Estimates for ideal, clean interfaces

tetragonal Ta5Ge3(110) on top of hexagonal SrP(10-10) was studied in ML-r2SCAN+rVV10 (remark: this method failed a lab check: work of separation), where its ideal work of separation equals 2.3 J m⁻².